Output of a DFT surrogate for real and hypothetical materials (not simulated directly).

* I4/mmm WSi2(001) on Im-3m Na(100): ML-r²SCAN+rVV10 (remark: this method failed a lab check) work of separation 1.36 J/m2
* trigonal La<sub>2</sub>O<sub>3</sub>(0001)/In<sub>2</sub>Ge<sub>2</sub>O<sub>7</sub>(111) interface, coincidence cell 2: ML-r²SCAN+rVV10 (remark: this method failed a lab check) work of separation 1.61 J/m2